# Learned estimates of DFT results

compound	space group	case	method	remark	result
Ir (111) in contact with anti-rutile-type Ti2N (101)	-	-	ML-r2SCAN+rVV10	this method failed a lab check	W_sep 4.3 J/m²
triclinic Ba9Hf2Ir6O25	#1	-	ML-r2SCAN	-	hole mass 6 m_e
(112) tetragonal SrMg8Ni4 surface	#139	-	ML-r2SCAN	-	surface energy 1.0 J/m²
cubic Pt (platinum)	#225	dilute V impurity	ML-r2SCAN	-	solution energy referenced to the solute's elemental chemical potential -2.6 eV